Machine-learning estimates, not calculations

monoclinic HfO2, complex of carbon incorporated on the oxygen sublattice and sodium incorporated on the hafnium sublattice by ML-estimated HSE → binding energy E_b for C_{O}^0 + Na_{Hf}^3- -> (C_{O}–Na_{Hf})^3- (> 0 is attractive) 0.59 eV
AlN (space group P63mc), Mo migration by the interstitial mechanism, wurtzite, charge +4 by ML-HSE → migration barrier 2.18 eV
diamond cubic Si (space group Fd-3m), Ag on Si's site next to interstitial Na by surrogate HSE → binding energy E_b for Ag_{Si}^2- + Na_{i}^1+ -> (Ag_{Si}–Na_{i})^1- (> 0 is attractive) 1.13 eV
4H-SiC (space group P63mc), O on C's site next to Sn on Si's site by estimated HSE → binding energy E_b for O_{C}^1+ + Sn_{Si}^0 -> (O_{C}–Sn_{Si})^1+ (> 0 is attractive) 0.76 eV
GaN (gallium nitride), complex of manganese incorporated on the gallium sublattice and zinc incorporated on the gallium sublattice by surrogate HSE → binding energy E_b for Fermi level at the valence band maximum (> 0 is attractive) 0.75 eV
β-Ga2O3, complex of sodium incorporated on the gallium sublattice and tantalum incorporated on the gallium sublattice by estimated HSE → binding energy E_b for Na_{Ga}^1- + Ta_{Ga}^2+ -> (Na_{Ga}–Ta_{Ga})^1+ (> 0 is attractive) 1.27 eV
monoclinic ZrO2 (space group P21/c), Cl on O's site next to interstitial N by estimated HSE (remark: shallow levels aren't counted) → trap level E_t − E_v (5+/4+) 0.09 eV
α-Al2O3 (space group R-3c, No. 167), complex of tin incorporated on the aluminum sublattice and tin incorporated on the aluminum sublattice by ML-HSE (remark: shallow levels aren't counted) → trap level E_t − E_v (2+/0) 5.11 eV
diamond (C), complex of iron on a lattice site and an interstitial sodium atom by ML-predicted HSE → binding energy E_b for Fe_{C}^1- + Na_{i}^1+ + e⁻ -> (Fe_{C}–Na_{i})^1- (> 0 is attractive) 2.44 eV